Machine-learning estimates, not calculations

A fluorine atom occupying an oxygen site next to iron substituting for aluminum in theta-Al2O3 was studied in ML-HSE06 (remark: shallow levels aren't counted), where its transition level above valence band (-1/-2) equals 6.39 eV.